Task: estimate the ML-HSE06 hybrid DFT result for Rb$_{2}$B$_{4}$O$_{7}$ (P-1).
Answer: estimated VBM–CBM gap 6.52 eV

Task: estimate the ML-r2SCAN meta-GGA result for Tl$_{3}$TaO$_{7}$ (C222$_{1}$).
Answer: electron band mass 0.241 m_e

Q: What does ML-HSE06+SOC give for GaAs0.6875Sb0.3125/Zn0.375Cd0.625Se on InP(110) (remark: this method failed a lab check)?
A: The ΔE$_{c}$ (Zn$_{0.375}$Cd$_{0.625}$Se relative to GaAs$_{0.6875}$Sb$_{0.3125}$) is -0.11 eV.

Task: estimate the ML-r2SCAN+rVV10 result for an isolated Sc impurity in P (Cmce).
Answer: ΔH$_{sol}$ (elemental solute reference) -1.42 eV

Q: What does ML-r2SCAN meta-GGA give for Cu$_{2}$Si (Cmcm)?
A: The modulus of elasticity in shear is 53 GPa.

Task: estimate the ML-r2SCAN with HSE06 band edges result for a $\mathrm{N_{O}}$ center in Lu$_{3}$ScO$_{6}$ (R-3) (defect formation energy minimized over growth conditions) (remark: further charges may be stable).
Answer: formation energy for E$_{F}$ in the middle of the band gap 1.55 eV

Task: estimate the ML model of a dielectric-dependent hybrid+SOC result for the β-Ga$_{2}$O$_{3}$/β-(Al$_{0.75}$Ga$_{0.25}$)$_{2}$O$_{3}$ heterojunction, coherently strained to (−201)-oriented β-Al$_{0.75}$In$_{0.25}$GaO$_{3}$ (remark: this method failed a lab check).
Answer: ΔE$_{c}$ (β-Al$_{1.5}$Ga$_{0.5}$O$_{3}$ relative to β-Ga$_{2}$O$_{3}$) 1.20 eV

Q: What does ML-r2SCAN meta-GGA give for Zn$_{3}$In$_{3}$Ga$_{4}$Cu$_{13}$ (R3m)?
A: The formation enthalpy is -0.05 eV atom⁻¹.